# Output of a DFT surrogate for materials that may not exist

* dibarium germanate (Ba2GeO4) (P2_1/c), Fe_Ge defect: ML-r²SCAN with HSE06 band edges (remark: further charges may be stable) (+/0) charge transition level above the VBM 2.1 eV
* V6Zn (02-21) (R-3): ML-r²SCAN work function Φ 3.9 eV